# Predictions of a model fitted to DFT for known or invented materials (not simulated directly)

- LaGa0.75Lu0.25O3/LaScO3 on PbTiO3(001): an ML model of a dielectric-dependent hybrid+SOC (remark: this method failed a lab check) hole barrier from the first layer into the second 0.10 eV
- β-In0.5Al1.5O3/β-Al1.25In0.25Ga0.5O3 heterostructure (substrate: β-Al1.25In0.25Ga0.5O3(−201)): an ML model of a dielectric-dependent hybrid+SOC (remark: this method failed a lab check) hole barrier from the first layer into the second 0.10 eV
- PbTi0.5Ge0.5O3/LaAl0.25Lu0.75O3 on LaAl0.75Ga0.25O3(001): an ML model of a dielectric-dependent hybrid+SOC (remark: this method failed a lab check) hole barrier from the first layer into the second 0.36 eV
- Sr0.5Pb0.5Zr0.75Hf0.25O3/PbTiO3 on Ba0.5Pb0.5TiO3(001): an ML model of a dielectric-dependent hybrid+SOC (remark: this method failed a lab check) hole barrier from the first layer into the second -0.18 eV
- BaTiO3/NaSbO3 heterostructure (substrate: KTaO3(001)): an ML model of a dielectric-dependent hybrid+SOC (remark: this method failed a lab check) hole barrier from the first layer into the second 0.84 eV
- BaTiO3/SrHfO3 heterostructure (substrate: SrHfO3(001)): an ML model of a dielectric-dependent hybrid+SOC (remark: this method failed a lab check) hole barrier from the first layer into the second 0.92 eV
- SrHfO3/LaScO3 heterostructure (substrate: SrSnO3(001)): an ML model of a dielectric-dependent hybrid+SOC (remark: this method failed a lab check) hole barrier from the first layer into the second -0.52 eV
- La0.5Bi0.5Al0.75Sc0.25O3/Ba0.5Ca0.5Hf0.75Ge0.25O3 heterostructure (substrate: PbTiO3(001)): an ML model of a dielectric-dependent hybrid+SOC (remark: this method failed a lab check) hole barrier from the first layer into the second 0.81 eV
- β-Ga0.75Al1.25O3/β-Al1.25In0.5Ga0.25O3 heterostructure (substrate: β-Al1.25Ga0.75O3(−201)): an ML model of a dielectric-dependent hybrid+SOC (remark: this method failed a lab check) hole barrier from the first layer into the second -0.50 eV
- β-Ga0.75Al1.25O3/β-Al1.25In0.25Ga0.5O3 heterostructure (substrate: β-Ga2O3(−201)): an ML model of a dielectric-dependent hybrid+SOC (remark: this method failed a lab check) hole barrier from the first layer into the second -0.17 eV
- PbHfO3/BaZrO3 on Ba0.5Pb0.5Hf0.5Ti0.5O3(001): an ML model of a dielectric-dependent hybrid+SOC (remark: this method failed a lab check) hole barrier from the first layer into the second 1.10 eV
- Pb0.5Sr0.5SnO3/Ba0.5Sr0.5Hf0.75Sn0.25O3 heterostructure (substrate: PbTiO3(001)): an ML model of a dielectric-dependent hybrid+SOC (remark: this method failed a lab check) hole barrier from the first layer into the second 1.05 eV
- β-In0.5Ga1.5O3/β-Al1.5Ga0.5O3 on β-Al1.5Ga0.5O3(−201): an ML model of a dielectric-dependent hybrid+SOC (remark: this method failed a lab check) hole barrier from the first layer into the second 0.78 eV
- β-Al0.75In0.5Ga0.75O3/β-Ga1.75Al0.25O3 heterostructure (substrate: β-AlGaO3(−201)): an ML model of a dielectric-dependent hybrid+SOC (remark: this method failed a lab check) hole barrier from the first layer into the second 0.39 eV
- β-Al0.25In0.5Ga1.25O3/β-AlIn0.25Ga0.75O3 on β-Al0.75Ga1.25O3(001): an ML model of a dielectric-dependent hybrid+SOC (remark: this method failed a lab check) hole barrier from the first layer into the second 0.37 eV
- β-Ga2O3/β-AlIn0.25Ga0.75O3 on β-Al0.5Ga1.5O3(010): an ML model of a dielectric-dependent hybrid+SOC (remark: this method failed a lab check) hole barrier from the first layer into the second 0.06 eV